Estimated by a model fitted to DFT

At the surrogate HSE06 level, Ca on La's site next to Si on O's site in hexagonal La2O3 (P-3m1) (remark: shallow levels aren't counted) shows an Ec − ε(-1/-2) of 1.64 eV. According to ML-estimated HSE06, Si on Al's site next to interstitial Fe in α-Al2O3 (R-3c) (remark: shallow levels aren't counted) has an Ec − ε(+3/+2) of 5.4 eV.